Properties predicted by machine learning:

[ML-r2SCAN+rVV10] Tl2CeAcS4 (P2/m) (remark: without LO-TO splitting): top optical phonon = 253 cm⁻¹